Estimates from a network trained on simulations (not calculations)

Calculations on amorphous Ge<sub>28</sub>As<sub>15</sub>Si<sub>13</sub>Se<sub>38</sub>Sb<sub>6</sub> with ML-HSE06 hybrid DFT (remark: a learned potential made the glass) yield an estimated band gap excluding tail states of 1.78 eV. With ML-r2SCAN+D3, we obtain for amorphous Sb<sub>51</sub>Te<sub>41</sub>Se<sub>8</sub> (remark: a learned potential made the glass) an estimated band gap excluding tail states of 0.96 eV. With ML-HSE06 hybrid DFT, we obtain for amorphous Ga<sub>7</sub>Si<sub>6</sub>Te<sub>63</sub>S<sub>24</sub> (remark: a learned potential made the glass) an estimated band gap excluding tail states of 1.42 eV. With ML-HSE06 hybrid DFT, we obtain for amorphous As22Se45Te33 (remark: a learned potential made the glass) an estimated band gap excluding tail states of 1.63 eV. With ML-r2SCAN+D3, we obtain for amorphous S46Si48Se6 (remark: a learned potential made the glass) an estimated band gap excluding tail states of 2.16 eV. With ML-r2SCAN+D3, we obtain for amorphous Ge<sub>31</sub>Sb<sub>6</sub>Te<sub>63</sub> (remark: a learned potential made the glass) an estimated band gap excluding tail states of 0.90 eV. Calculations on amorphous Si<sub>0.52</sub>Al<sub>0.32</sub>Sr<sub>0.16</sub>O<sub>0.948</sub>N<sub>0.488</sub> with ML-r2SCAN meta-GGA (remark: a learned potential made the glass) yield an estimated E<sub>g</sub> (with band tails) of 3.40 eV. With ML-HSE06 hybrid DFT, we obtain for amorphous Sr<sub>0.35</sub>Ta<sub>0.24</sub>Si<sub>0.24</sub>Ti<sub>0.17</sub>O<sub>1.057</sub>N<sub>0.475</sub> (remark: a learned potential made the glass) an estimated E<sub>g</sub> (with band tails) of 3.52 eV.